Predictions of a model fitted to DFT for possibly hypothetical materials:

With ML-r2SCAN+rVV10 with HSE06 band edges, we obtain for a monoclinic NdSe2(100)/tetragonal SnO2(100) stack (remark: 4f levels left out) a VBO (NdSe2 − SnO2) of 3.21 eV. Calculations on P-31m SrSb2O6(11-20) on Fd-3m Ge(100) with ML-r2SCAN+rVV10 with HSE06 band edges yield a VBO (SrSb2O6 − Ge) of -4.05 eV.